- MnIBr in No. 59: ML-DFT-HSE06 estimated band gap 3.65 eV
- Y2BiSe in R-3m: ML-DFT-HSE06 estimated band gap 0.00 eV
- cubic GaN(110)/tetragonal CuGaSe2(101) interface, lattice match 2: ML-r2SCAN+rVV10 (remark: this method failed a lab check) ideal work of separation (W_sep) 0.88 J m⁻²
- HfO2 in P21/c, Al on Hf's site: an ML model of the study of a defect (r2SCAN, against HSE06's band edges, with one trapped carrier's self-interaction removed) (remark: further charges may be stable) defect formation energy for a midgap Fermi level, minimized over the allowed atomic chemical potentials 1.12 eV
- Fr2PdTe2 in No. 71: ML-r2SCAN+rVV10 average electron effective mass 0.66 m0
- Cu16AgP5H2S14 in P1, (201) surface: an ML model of the study of adsorption in HSE06 (starting from r2SCAN+rVV10's structures) energy of adsorption of CO from the Heyd–Scuseria–Ernzerhof (HSE06) functional -0.60 eV
- MoW2O6 in No. 225: ML-DFT-r2SCAN bulk resistivity at room temperature 20.0 uOhm cm
- hexagonal MoS2(0001) grown on rhombohedral KPrO2(0001): ML-r2SCAN+rVV10 with HSE06 band edges (remark: 4f levels left out) VBM of MoS2 relative to KPrO2 -0.39 eV
- Sc16Ni6Sn3Te8 in No. 8: ML-DFT-r2SCAN estimated band gap 0.00 eV
- RaSrLaSbO6 in No. 1: ML-r2SCAN+rVV10 estimated band gap 4.47 eV
- ordered Hg0.25Cd0.75Te in No. 38: ML-r2SCAN and r2SCAN+rVV10 ε(0) 12.8
- β-(Al0.625Ga0.375)2O3–β-Al0.5In0.5GaO3 heterointerface, pseudomorphic on β-Al0.75Ga1.25O3(010): an ML model of a dielectric-dependent hybrid+SOC (remark: this method failed a lab check) VBM of β-Al1.25Ga0.75O3 relative to β-Al0.5In0.5GaO3 -0.35 eV
- Pb(VO)2(PO4)2·4H2O in I4/m: ML-r2SCAN+U formation energy from the elements -1.83 eV/atom
- a-(Al2O3)0.37(SiO2)0.562(CaO)0.068: ML-r2SCAN+rVV10 (remark: a learned potential made the glass) mass per unit volume 2.70 g/cm^3
- two-layer V2PdS6: ML-r2SCAN+rVV10 (remark: this method failed a lab check) work of adhesion (Wad) 0.368 J m⁻²
- antimony oxysulfide (Sb2OS2) in No. 129, (001) surface plane: ML-r2SCAN+rVV10 work function 4.49 eV
- LiNiCuSi in No. 216, (Cu_Li + Li_Cu) defect complex, charge: 0: ML-DFT-r2SCAN antisite pair formation energy (nearby sites) 0.15 eV
- Ni5B2PdO12 in No. 31: ML-r2SCAN+U average electron effective mass 2.71 m0
- SrZr0.75Sn0.25O3–PbZr0.25Sn0.75O3 heterointerface, pseudomorphic on Y0.5Bi0.5ScO3(001): an ML model of a dielectric-dependent hybrid+SOC (remark: this method failed a lab check) CBM of PbZr0.25Sn0.75O3 relative to SrZr0.75Sn0.25O3 -1.82 eV
- crystalline MoZnN2 on amorphous HfO2: ML-DFT-r2SCAN (remark: a learned potential made the glass) rigid work of separation 2.16 J m⁻²
- Mg2AsN3 in No. 44, temperature: 300: ML-DFT-r2SCAN isotopically pure average lattice thermal conductivity at 300 K (r2SCAN, BTE) 65 W/mK
- Si9Sn4Ge3Se16 in P-1: ML-r2SCAN+rVV10 average electron effective mass 0.51 m0
- (111) Ca2TiO2S2 surface in No. 12, from the bulk band edges: ML-DFT-HSE06 VBM depth below vacuum 5.66 eV
- SnSiSe3 in No. 9: ML-DFT-r2SCAN formation energy from the elements -0.45 eV/atom
- VMo2O2S4 in No. 156: ML-r2SCAN+rVV10 average electron effective mass 1.51 m0
- C10H17Br2N3 in No. 4, substitutional Se impurity at the Br site (Se_Br): ML-r2SCAN with HSE06 band edges (remark: further charges may be stable) (1+/0) thermodynamic transition level above the valence band edge 1.05 eV
- YAl3Te4 in F-43m, at 300 K: ML-r2SCAN+rVV10 lattice thermal conductivity κl in the absence of isotopic disorder 2.10 W/mK
- LiBe2GaTe4 in No. 121, missing Be atom (V_Be), in the growth limit that most favours this defect: ML-r2SCAN with HSE06 band edges (remark: further charges may be stable) formation energy with the Fermi level at midgap 0.60 eV
- Al0.375Ga0.625P0.6875Sb0.3125–SiGe (Ge content 25%) heterointerface, pseudomorphic on Ge(110): ML-HSE06+SOC (remark: this method failed a lab check) CBM of Si0.75Ge0.25 relative to Al0.375Ga0.625P0.6875Sb0.3125 -0.43 eV
- Ni72Cu10Si18 metallic glass (at.%): ML-DFT-r2SCAN (remark: a learned potential made the glass) mass per unit volume 8.20 g/cm^3
- Na2MgSnS4 in No. 5: ML-r2SCAN+rVV10 (remark: without LO-TO splitting) top zone-centre optical mode 375 cm-1
- Ti3AlC2 on 4H-SiC(000-1): ML-DFT-r2SCAN energy per unit interface area -1.53 J m⁻²